# Properties predicted by machine learning

Calculations on the W-terminated tungsten carbide-type tungsten carbide (0001)–lead (001) interface with ML-r2SCAN+rVV10 (remark: this method failed a lab check) yield a reversible work per unit area to separate the interface into two free surfaces of 2.26 J/m².
With ML-r2SCAN+rVV10, we obtain for the B-terminated aluminium diboride-type vanadium diboride (0001)–calcium (111) interface (remark: this method failed a lab check) a reversible work per unit area to separate the interface into two free surfaces of 3.34 J/m².
With ML-r2SCAN+rVV10, we obtain for the FeB-type zirconium monosilicide (111)–niobium (110) interface (remark: this method failed a lab check) a reversible work per unit area to separate the interface into two free surfaces of 3.75 J/m².
With ML-r2SCAN+rVV10, we obtain for the scheelite-type calcium tungstate (112)–antimony (0001) interface (remark: this method failed a lab check) a reversible work per unit area to separate the interface into two free surfaces of 0.31 J/m².